ML-r2SCAN meta-GGA gives RaCaCuBr₇ (P2₁/c, monoclinic) a m_h of 4.7 mₑ.
ML-r2SCAN meta-GGA gives Be₂Nb₉VC₅ (Pm, monoclinic) a modulus of elasticity in shear of 124 GPa.
ML-r2SCAN with HSE06's shift gives a-Si₀.₆₂Sr₀.₃₈O₀.₄₃N₀.₇₉ (remark: a learned potential made the glass; this method failed a lab check) a predicted E_Tauc of 4.17 eV.
ML-r2SCAN meta-GGA gives Ge and Si on each other's sites in Hf2GeSi (P21/m) (charge: 0) a formation energy of a pair of neighbouring anti-site defects of 0.11 eV.
ML-r2SCAN meta-GGA gives the (131) surface of BaZn3Ga2 (C2/m) a work function Φ of 3.44 eV.
ML-DFT (PBEsol) predicts that Ag₂VAs (Pmmn, orthorhombic) has a bulk modulus B of 115 GPa.
ML-r2SCAN meta-GGA gives La₂VRhO₆ (P2₁/c, monoclinic) a predicted E_g of 0.44 eV.
ML-r2SCAN meta-GGA gives the (401) surface of LiTa3O8 (C222) an ionization energy of 7.57 eV.
ML-r2SCAN meta-GGA predicts that Zr₈Nb₇CrC₁₆ (P1̄, triclinic) has a predicted E_g of 0.00 eV.
ML-r2SCAN+rVV10 gives hexagonal Ti₃Al (0001) with a cubic CuAu₃ (110) overlayer (remark: this method failed a lab check) an interface separation energy of 3.97 J/m2.
ML-r2SCAN with HSE06's shift gives amorphous Ti21Te79 (remark: a learned potential made the glass; this method failed a lab check) a predicted E_Tauc of 0.84 eV.
ML-r2SCAN+rVV10 predicts that Cu(YF4)2 (P21) has an E_f of -3.67 eV atom⁻¹.